PbSe2O5 in P21/c by ML-DFT (r2SCAN) (remark: without LO-TO splitting) → highest Γ-point phonon frequency 842 cm^-1